# Values estimated by a neural network for possibly hypothetical materials

SnPS (P2₁/c) was studied in ML-r²SCAN+rVV10, where its shear elastic modulus equals 15.7 GPa.

Within ML-r2SCAN meta-GGA, Y₆PuGa₁₂Ni₁₃Pd₃ (P4̄m2) is found to have a shear elastic modulus of 36.3 GPa.